A fitted model's guesses for possibly hypothetical materials:

Task: estimate the ML-r2SCAN result for TiGe₁₂ in Fm3̄m, #225.
Answer: predicted energy band gap 0.17 eV

Task: estimate the ML-r2SCAN+rVV10 result for IrS2 in Fd-3m.
Answer: predicted energy band gap 0.00 eV

Q: What does ML-r2SCAN give for ZnAuNi₂ in Fm3̄m, #225?
A: The predicted energy band gap is 0.00 eV.

Q: What does ML-r2SCAN+rVV10 give for Ga₃Zn₆AlLa₂N₂ in I4/mmm, #139?
A: The predicted energy band gap is 0.00 eV.

Task: estimate the ML-r2SCAN+rVV10 result for Co₅Ti in Cmmm, #65.
Answer: predicted energy band gap 0.00 eV

Task: estimate the ML-r2SCANh result for MnSeO4 in Pnma.
Answer: predicted energy band gap 3.38 eV

Task: estimate the ML-r2SCAN result for Os₃Ba₅O₁₅Br in P6₃cm, #185.
Answer: predicted energy band gap 0.35 eV

Q: What does ML-r2SCAN give for AlNi₆Sc₂ in P3̄m1, #164?
A: The predicted energy band gap is 0.00 eV.

Task: estimate the ML-r2SCAN result for Sn₂Pb₉Cr in P4/mmm, #123.
Answer: predicted energy band gap 0.00 eV

Task: estimate the ML-r2SCAN+U result for Ta₂TiLiO₇ in P2₁/c, #14.
Answer: predicted energy band gap 1.25 eV

Task: estimate the ML-r2SCAN+rVV10 result for InRbBr₄ in I4₁/a, #88.
Answer: predicted energy band gap 3.44 eV

Q: What does ML-r2SCAN give for Sc4Mn3GeMo4C7 in P2/m?
A: The predicted energy band gap is 0.00 eV.